an Ag(110) [Fm-3m]/TbMg(100) [Pm-3m] junction was studied in ML-r2SCAN+rVV10, where its minimum distance across the interface d_min equals 2.8 Å.
a GeF2(100) [P212121]/InPO4(011) [Cmcm] junction was studied in ML-r2SCAN+rVV10, where its minimum distance across the interface d_min equals 1.9 Å.
Within ML-r2SCAN+rVV10, an Au(111) [Fm-3m]/Mg3Sb2(10-11) [P-3m1] junction is found to have a minimum distance across the interface d_min of 2.6 Å.
a NaHF2(01-12) [R-3m]/MgO(100) [Fm-3m] junction was studied in ML-r2SCAN+rVV10, where its minimum distance across the interface d_min equals 2.1 Å.
Within ML-r2SCAN+rVV10, F-43m AlAs(100) on I4/mmm Cs2HgO2(001) is found to have a minimum distance across the interface d_min of 1.8 Å.
Within ML-r2SCAN+rVV10, an YbPd(110) [Pm-3m]/SrO2(001) [I4/mmm] junction is found to have a minimum distance across the interface d_min of 2.0 Å.
Within ML-r2SCAN+rVV10, I-42d CuGaS2(110) on P-4m2 AlGaAs2(100) [zincblende (110)] is found to have a minimum distance across the interface d_min of 2.3 Å.
a Co2FeAl(110) [Fm-3m]/LuIr(110) [P4/mmm] junction was studied in ML-r2SCAN+rVV10, where its minimum distance across the interface d_min equals 2.5 Å.
a BaSiF6(11-20) [R-3m]/SnS2(0001) [P-3m1] junction was studied in ML-r2SCAN+rVV10, where its minimum distance across the interface d_min equals 3.0 Å.
a CoPt(101) [P4/mmm]/4H SiC(10-10) junction was studied in ML-r2SCAN+rVV10, where its minimum distance across the interface d_min equals 2.0 Å.
Within ML-r2SCAN+rVV10, an AlGaN2(010) [Pmc21] [wurtzite (10-10)]/LaBO3(011) [Pnma] junction is found to have a minimum distance across the interface d_min of 1.9 Å.
Within ML-r2SCAN+rVV10, a ScBO3(10-11) [R-3c]/CdS(100) [F-43m] junction is found to have a minimum distance across the interface d_min of 2.3 Å.
Within ML-r2SCAN+rVV10, a Nb(111) [Im-3m]/BaO(100) [Fm-3m] junction is found to have a minimum distance across the interface d_min of 2.0 Å.
Within ML-r2SCAN+rVV10, Fm-3m YP(100) on F-43m CdS(100), fit 2 is found to have a minimum distance across the interface d_min of 2.6 Å.
Within ML-r2SCAN+rVV10, P41212 SiO2(100) on P2/c MgMoO4(010) is found to have a minimum distance across the interface d_min of 1.7 Å.
a PtCoO2(0001) [R-3m]/Mo3Al2C(100) [P4132] junction was studied in ML-r2SCAN+rVV10, where its minimum distance across the interface d_min equals 2.1 Å.
Within ML-r2SCAN+rVV10, a TaN(100) [Fm-3m]/InPO4(011) [Cmcm] junction is found to have a minimum distance across the interface d_min of 2.0 Å.
I41/a AgTcO4(001) on R-3m Bi2Te2Se(0001) was studied in ML-r2SCAN+rVV10, where its minimum distance across the interface d_min equals 3.1 Å.
Fm-3m K2SiF6(111) on R-3m Th3N4(0001) was studied in ML-r2SCAN+rVV10, where its minimum distance across the interface d_min equals 2.7 Å.
a WC(10-11) [P-6m2]/CdSnAs2(100) [I-42d] junction was studied in ML-r2SCAN+rVV10, where its minimum distance across the interface d_min equals 2.4 Å.
Within ML-r2SCAN+rVV10, Pmmn CuTe(001) on Ibam SiSe2(010) is found to have a minimum distance across the interface d_min of 3.7 Å.
Within ML-r2SCAN+rVV10, an Ag(111) [Fm-3m]/ZnSnF6(01-12) [R-3] junction is found to have a minimum distance across the interface d_min of 2.5 Å.
a VB2(10-12) [P6/mmm]/PtTe(0001) [R-3m] junction, lattice match 2 was studied in ML-r2SCAN+rVV10, where its minimum distance across the interface d_min equals 2.4 Å.
a BaTiO3(100) [P4mm]/BaSrTi2O6(110) [I4mm] [perovskite (100)] junction was studied in ML-r2SCAN+rVV10, where its minimum distance across the interface d_min equals 1.9 Å.
Within ML-r2SCAN+rVV10, F-43m GaAs(100) on Fd-3m C(100) is found to have a minimum distance across the interface d_min of 1.9 Å.
a Nb(110) [Im-3m]/ZnPtF6(01-12) [R-3] junction was studied in ML-r2SCAN+rVV10, where its minimum distance across the interface d_min equals 2.0 Å.
Within ML-r2SCAN+rVV10, a CuAu3(110) [Pm-3m]/ScPtSb(110) [F-43m] junction is found to have a minimum distance across the interface d_min of 2.6 Å.
P21/m V2O5(001) on Fm-3m BaF2(111) was studied in ML-r2SCAN+rVV10, where its minimum distance across the interface d_min equals 2.8 Å.
Within ML-r2SCAN+rVV10, an Ag3Sn(001) [Pmmn]/BaTiO3(110) [P4mm] junction is found to have a minimum distance across the interface d_min of 2.2 Å.
Within ML-r2SCAN+rVV10, an Au(111) [Fm-3m]/TiAl(101) [P4/mmm] junction, lattice match 3 is found to have a minimum distance across the interface d_min of 2.6 Å.
Within ML-r2SCAN+rVV10, a FeCo(110) [Pm-3m]/ZnSiO3(110) [C2/c] junction is found to have a minimum distance across the interface d_min of 2.0 Å.
Within ML-r2SCAN+rVV10, a MnAs(10-10) [P63/mmc]/InGaN2(100) [Pmc21] [wurtzite (11-20)] junction is found to have a minimum distance across the interface d_min of 1.9 Å.